Estimated by a model fitted to DFT

ZrNi₃ (0001)/CaAg (010) stack | ML-predicted r²SCAN+rVV10 | work of separation: 2.36 J/m²
LiZn (110)/LaNi₂ (110) stack | ML-predicted r²SCAN+rVV10 | work of separation: 2.31 J/m²
fcc Co (110)/cubic CsPbBr₃ (100) stack | ML-predicted r²SCAN+rVV10 (remark: this method failed a lab check: work of separation) | work of separation: 1.34 J/m²
NbP (001)/ZrPtGe (001) stack | ML-predicted r²SCAN+rVV10 | work of separation: 4.1 J/m²
Fm-3m Ni(100) on P42/mnm CoGa3(001) | ML-predicted r²SCAN+rVV10 | work of separation: 3.82 J/m²
P6/mmm ZrB2(10-11) on R-3m CdCN2(01-12) | ML-predicted r²SCAN+rVV10 (remark: this method failed a lab check: work of separation) | work of separation: 1.56 J/m²
Cmcm ZrGe2(010) on Fm-3m Cu(110) | ML-predicted r²SCAN+rVV10 | work of separation: 2.79 J/m²
Ru (0001)/RuAs₂ (001) stack | ML-predicted r²SCAN+rVV10 (remark: this method failed a lab check: work of separation) | work of separation: 3.5 J/m²